ML-r²SCAN+rVV10 gives 2L-PbP₂S₆ (remark: this method failed a lab check) a work of separation of 0.232 J/m².
ML-r²SCAN gives the a-SiO₂/a-HfO₂ interface with In–Cs oxide interlayer (cation ratio 50:50, total cation dose 3.6×10¹⁴ cm⁻²) (remark: a learned potential made the glass; this method failed a lab check; the HfO2 is largely crystalline) a threshold shift of -1.249 V.
ML-r²SCAN gives Hf₂Pd₂AlSb (I4̄2d) (at 300 K) an isotopically pure lattice thermal conductivity of 12.1 W/(m K).
ML-HSE gives HgCdTe2 (R3m) an estimated band gap of 0.52 eV.
ML-DD-RSH-CAM predicts that antisite Te on the Hg sublattice in HgCa₃Te₄ (P4̄m2) (remark: further charges may be stable) has a transition level above valence band (+1/0) of 0.85 eV.
ML-r²SCAN+U predicts that YCoSO6 (P21/c) (remark: without LO-TO splitting) has a highest zone-center phonon frequency of 1087 cm⁻¹.
ML-r²SCAN, averaged at 300 K, over all directions predicts that In₄CTe₄ (Pa3̄) has a mean hole mass of 0.93 mₑ.
an ML model of a dielectric-dependent hybrid+SOC predicts that β-Al1.25In0.25Ga0.5O3/β-In0.25Ga1.75O3 on β-Al0.5In0.5GaO3(−201) (remark: this method failed a lab check) has a hole barrier from the first layer into the second of -0.22 eV.
ML-r²SCAN gives KC₄O₃N₂H₄Br (P2₁/c) (remark: without LO-TO splitting) a highest zone-center phonon frequency of 3426 cm⁻¹.
ML-r²SCAN with HSE06 band edges gives the 3C-SiC(110)–Mo₃Ge interface (remark: this method failed a lab check) an electron barrier of 0.53 eV.
ML-r²SCAN+U predicts that the K₄Li₃HS₄O₁₆ (120) surface (Pmm2) has an ionization potential of 6.11 eV.
ML-r²SCAN gives BaPtIrGa2 (I-4m2) a bulk modulus of 75 GPa.